{"formula": "Rb2AgSb", "sg": "Cmcm", "case": "interstitial Sb, in the growth that favours it most", "xc": "ML-r2SCAN with HSE06 band edges", "remark": "further charges may be stable", "formation energy with Fermi level in mid gap [eV]": 1.75}
{"formula": "Ba2CuTeO6", "sg": "C2/m", "case": "nitrogen substitutional on oxygen (NO)", "xc": "an ML model of the study of a defect (r2SCAN, against HSE06's band edges)", "remark": "further charges may be stable", "defect's formation energy in mid-gap, under the growth that favours it [eV]": 4.00}
{"formula": "InAl2N3", "sg": "Cmc21", "case": "carbon substitutional on nitrogen (CN)", "xc": "an ML model of the study of a defect (r2SCAN+rVV10, against HSE06's band edges)", "remark": "further charges may be stable", "defect's formation energy in mid-gap, under the growth that favours it [eV]": 3.84}
{"formula": "La8GaAl7O24", "sg": "Pm-3m", "case": "oxygen vacancy defect (VO), in the growth that favours it most", "xc": "ML-r2SCAN with HSE06 band edges", "remark": "further charges may be stable", "formation energy with Fermi level in mid gap [eV]": -0.05}
{"formula": "scandium orthoniobate", "sg": "Pnc2", "case": "cobalt substitutional on scandium (CoSc), in the growth that favours it most", "xc": "ML-r2SCAN with HSE06 band edges", "remark": "further charges may be stable", "formation energy with Fermi level in mid gap [eV]": 0.56}
{"formula": "SrSI", "sg": "C2/m", "case": "fluorine substitutional on sulfur (FS)", "xc": "an ML model of the study of a defect (r2SCAN+rVV10, against HSE06's band edges)", "remark": "further charges may be stable", "defect's formation energy in mid-gap, under the growth that favours it [eV]": 1.35}
{"formula": "KLiCoO3", "sg": "Cmcm", "case": "oxygen vacancy defect (VO), in the growth that favours it most", "xc": "ML-r2SCAN with HSE06 band edges", "remark": "further charges may be stable", "formation energy with Fermi level in mid gap [eV]": 0.75}
{"formula": "BaYScO4", "sg": "Pnma", "case": "potassium interstitial (K(i))", "xc": "an ML model of the study of a defect (r2SCAN, against HSE06's band edges)", "remark": "further charges may be stable", "defect's formation energy in mid-gap, under the growth that favours it [eV]": 4.51}
{"formula": "Ag3Cu3P2S8", "sg": "P1", "case": "hydrogen interstitial (H(i))", "xc": "an ML model of the study of a defect (r2SCAN, against HSE06's band edges)", "remark": "further charges may be stable", "defect's formation energy in mid-gap, under the growth that favours it [eV]": 1.76}
{"formula": "SnGeS3", "sg": "P21/c", "case": "iron substitutional on germanium (FeGe), in the growth that favours it most", "xc": "ML-r2SCAN+rVV10 with HSE06 band edges", "remark": "further charges may be stable", "formation energy with Fermi level in mid gap [eV]": 0.23}
{"formula": "MnSn4Se5", "sg": "I4", "case": "selenium-on-tin antisite defect (SeSn), in the growth that favours it most", "xc": "ML-r2SCAN with HSE06 band edges", "remark": "further charges may be stable", "formation energy with Fermi level in mid gap [eV]": 0.88}
{"formula": "CsInSb4", "sg": "Fdd2", "case": "gold substitutional on antimony (AuSb)", "xc": "an ML model of the study of a defect (r2SCAN+rVV10, against HSE06's band edges)", "remark": "further charges may be stable", "defect's formation energy in mid-gap, under the growth that favours it [eV]": 1.19}
{"formula": "BaGeTeO6", "sg": "P312", "case": "antimony substitutional on tellurium (SbTe), in the growth that favours it most", "xc": "ML-r2SCAN with HSE06 band edges", "remark": "further charges may be stable", "formation energy with Fermi level in mid gap [eV]": 0.96}
{"formula": "zinc carbodiimide", "sg": "I-42d", "case": "hydrogen interstitial (H(i))", "xc": "an ML model of the study of a defect (r2SCAN, against HSE06's band edges)", "remark": "further charges may be stable", "defect's formation energy in mid-gap, under the growth that favours it [eV]": 1.78}
{"formula": "arsenic(III) telluride", "sg": "R-3m", "case": "tellurium vacancy defect (VTe), in the growth that favours it most", "xc": "ML-r2SCAN+rVV10 with HSE06 band edges", "remark": "further charges may be stable", "formation energy with Fermi level in mid gap [eV]": 1.00}
{"formula": "Mg8MnCrS10", "sg": "P2/c", "case": "thallium substitutional on magnesium (TlMg), in the growth that favours it most", "xc": "ML-r2SCAN with HSE06 band edges", "remark": "further charges may be stable", "formation energy with Fermi level in mid gap [eV]": 0.94}